Surrogate-model predictions

Calculations on orthorhombic MgTe2O5(110) covered by rhombohedral GeTe(11-20) with ML-r²SCAN+rVV10 yield an ideal work of separation of 0.39 J/m².

With ML-r²SCAN+rVV10, we obtain for hexagonal close-packed Lu(10-11) covered by orthorhombic Pt2Ge3(100) an ideal work of separation of 4.1 J/m².

Calculations on P-6m2 MoC(11-20) on Pm-3n Nb3Au(111) with ML-r²SCAN+rVV10 yield an ideal work of separation of 4.6 J/m².

With ML-r²SCAN+rVV10, we obtain for cubic AlAs(110) covered by tetragonal Pd4Se(001) (remark: this method failed a lab check: work of separation) an ideal work of separation of 2.56 J/m².

With ML-r²SCAN+rVV10, we obtain for AlB2-type ThNi2(10-11) covered by hexagonal Hf5Ge3(10-10) an ideal work of separation of 3.5 J/m².

Calculations on F-43m GaSb(111)A on P63mc CdSe(0001)A with ML-r²SCAN+rVV10 yield an ideal work of separation of 0.91 J/m².

With ML-r²SCAN+rVV10, we obtain for tetragonal TaP(001) covered by P-Ti3AlC(100) an ideal work of separation of 4.4 J/m².

With ML-r²SCAN+rVV10, we obtain for wurtz-stannite AgCd2GaS4(100) covered by cubic Li2AgSb(100) an ideal work of separation of 1.36 J/m².